Estimates for ideal, clean interfaces

{"formula": "P63/mmc Nd(0001) on Pmmn Cu3Sn(021)", "xc": "ML-r2SCAN+rVV10", "work of separation (WoS) [J/m2]": 2.41}